Machine-learning estimates, not calculations

1. rutile GeO2 (space group P42/mnm), nearest-neighbour pair of Al substituting for Ge and As at a site normally held by O: ML-HSE06 (remark: shallow levels aren't counted) thermodynamic +6/+4 level above the valence band 0.1 eV
2. monoclinic HfO2 (space group P21/c), nearest-neighbor pair of interstitial Li and substitutional Nb on the Hf sublattice: estimated HSE06 (remark: shallow levels aren't counted) transition level above valence band (-1/-2) 5.66 eV
3. zinc-blende SiGe, arsenic replacing a silicon atom next to a Li_i interstitial, an ordered alloy: ML-predicted HSE06 (remark: shallow levels aren't counted) thermodynamic +2/0 level above the valence band 0.84 eV
4. ZB GaAs, Na at an interstitial site paired with As on the Ga sublattice at nearest-neighbour distance: surrogate HSE06 (remark: shallow levels aren't counted) thermodynamic charge transition level (+2/+1) from the valence band 0.26 eV
5. monoclinic ZrO2, Ti_Zr-Na_i pair: estimated HSE06 (remark: shallow levels aren't counted) position of the 0/-1 level above the VBM 4.84 eV
6. wurtzite GaN, F_N-W_Ga complex: ML-estimated HSE06 (remark: shallow levels aren't counted) ε(+4/+3) − E_V 0.88 eV
7. θ-Al2O3, Sr_Al-H_i pair: ML-estimated HSE06 (remark: shallow levels aren't counted) E(+2/+1) − E_VBM 0.28 eV
8. InGaZnO4 (space group P2/m), complex of substitutional aluminum on the indium sublattice and substitutional lithium on the zinc sublattice, an ordered alloy: surrogate HSE06 (remark: shallow levels aren't counted) (+1/0) level measured from the valence band maximum 0.24 eV